Surrogate-model predictions

Task: estimate the ML-r2SCAN+rVV10 result for Fm-3m Pb(111) on I4/mmm MoSi2(101).
Answer: work of separation W_sep 1.6 J/m²

Task: estimate the ML-r2SCAN+rVV10 result for Mo-terminated Mo3Si(110) covered by Ir(001) (remark: this method has passed no lab check, and failed one on pairs that react).
Answer: work of separation W_sep 5.9 J/m²

Task: estimate the ML-r2SCAN+rVV10 result for the Ag(110) (Fm-3m)/Cu2HgSiS4(010) (Pmn21) interface (remark: this method failed a lab check: work of separation).
Answer: work of separation W_sep 0.8 J/m²

Q: What does ML-r2SCAN+rVV10 give for the Ba3SnO(110) (Pm-3m)/Zr5Te4(100) (I4/m) interface?
A: The work of separation W_sep is 0.5 J/m².